Estimated by a model fitted to DFT

A S–Zn defect pair (S_Ge–Zn_Ge) in diamond-cubic germanium (space group Fd-3m) was studied in estimated HSE, where its E_bind (energy released on pairing) for (S_Ge-Zn_Ge)^0 formed from S_Ge^2+ + Zn_Ge^2- equals 1.73 eV.

Pd migration by the interstitial mechanism in ZrO2 (space group P42/nmc) (tetragonal, charge +3) was studied in surrogate HSE, where its migration barrier equals 2.45 eV.

C on Al's site next to Sc on Al's site in alpha-Al2O3 (space group R-3c) was studied in estimated HSE (remark: shallow levels aren't counted), where its (−/3−) charge transition level below the CBM equals 2.01 eV.

Diffusion of the Ag_Rh-v_Rh complex in fcc metallic rhodium (space group Fm-3m) was studied in ML-r²SCAN, where its migration barrier equals 1.81 eV.

Within surrogate HSE, a Ge–H defect pair (Ge_In–H_i) in monoclinic indium gallium zinc oxide (space group P2/m) (ordered alloy structure) is found to have an E_bind (energy released on pairing) for EF = Ev + Eg/2 of -0.18 eV.

Within ML-estimated HSE, a Mg–K defect pair (Mg_Ga–K_i) in monoclinic gallia is found to have an E_bind (energy released on pairing) for (Mg_Ga-K_i)^+ formed from Mg_Ga^0 + K_i^+ of 0.34 eV.

Zr migration by the vacancy mechanism in GaSb (space group F-43m) (zinc-blende, on Ga's site, paired with a vacancy of Ga, charge +1) was studied in ML-estimated r²SCAN, where its migration barrier equals 1.91 eV.

Within surrogate r²SCAN, interstitial Ta diffusion in tetragonal tin(II) oxide (space group P4/nmm) (q=+2) is found to have a migration barrier of 1.22 eV.